# A fitted model's guesses for real and hypothetical materials (not simulated directly)

| formula | space group | system | method | remark | result |
|---|---|---|---|---|---|
| amorphous Y–Co–B (40 at.% Y, 34 at.% Co and 26 at.% B) | - | - | ML-r2SCAN | a learned potential made the glass; the modulus is about 15% above a fully relaxed glass's | E-modulus 73 GPa |
| amorphous SiTiYON (30.4 at.% Si, 4.4 at.% Ti, 1.8 at.% Y, 45.7 at.% O and 17.8 at.% N) | - | - | ML-r2SCAN | a learned potential made the glass | formation energy per atom (ΔEf) -2.37 eV/atom |
| LiBr(100) (Fm-3m) on Si(110) (Fd-3m) | - | - | ML-r2SCAN+rVV10 | this method failed a lab check | ideal work of separation 0.35 J m-2 |
| ZnSiN2 | Pna21 | Li on Zn's site | ML-r2SCAN with HSE06 band edges | further charges may be stable | (−1/0) acceptor level above the valence band 0.74 eV |
| BaPd11Zn | C2/m | (100) surface | ML-RPBE | - | DFT (RPBE) adsorption energy for N* 0.53 eV |
| Y6Hf2Si2Te3S2O3 | I4/mmm | - | ML-HSE06 | - | estimated bandgap 0.00 eV |
| rhombohedral Sc4NiZn2Ga | R-3m | - | ML-r2SCAN | - | ωp 3.76 eV |
| amorphous Nb51Fe49 oxide | - | - | ML-r2SCAN+rVV10 | a learned potential made the glass | E-modulus 79 GPa |
| Ga0.8125In0.1875As–Ga0.5625Al0.4375As heterointerface, strained to Al0.6875Ga0.3125As (001) | - | - | ML-HSE06 + spin-orbit coupling | this method failed a lab check | electron barrier from In0.1875Ga0.8125As into Al0.4375Ga0.5625As 0.57 eV |
| triclinic C12H12BIN8Pb | P-1 | - | ML-r2SCAN+rVV10 | - | electron effective mass m* 5.0 m0 |
| Ca3Ga2N4 | C2/c | (100) surface, from the bulk band edges | ML-r2SCAN | - | valence band maximum below the vacuum level 2.39 eV |
| trigonal FeInTeO6 | P321 | - | ML-HSE06 | - | static dielectric constant κ 13.8 |
| Ca5Nb4O15 | P-3c1 | neutral Ca vacancy, Ca-rich | ML-r2SCAN | - | defect formation enthalpy ΔHf 9.49 eV |
| InP/In0.0625Al0.9375As0.4375Sb0.5625 on InP(001) | - | - | ML-HSE06 + spin-orbit coupling | this method failed a lab check | hole barrier from InP into In0.0625Al0.9375As0.4375Sb0.5625 -0.56 eV |
| In0.75Al0.25As/Al0.625Ga0.375As0.5Sb0.5 on InP(001) | - | - | ML-HSE06 + spin-orbit coupling | this method failed a lab check | hole barrier from In0.75Al0.25As into Al0.625Ga0.375As0.5Sb0.5 -0.20 eV |
| CoAl2O4(110) (Fd-3m)/Zr3GeO8(103) (I-42m) stack | - | - | ML-r2SCAN+rVV10 with HSE06 band edges | - | hole barrier from CoAl2O4 into Zr3GeO8 1.38 eV |